## SrTeSe₂ (No. 44)
ML-r2SCAN+rVV10 results
CBM effective mass: 0.3 m_0

## MoSi₂ (No. 180), substitutional In impurity at the Si site, under the most favorable growth conditions for the defect
ML-r2SCAN with HSE06 band edges results
remark: further charges may be stable
midgap formation energy: 1.4 eV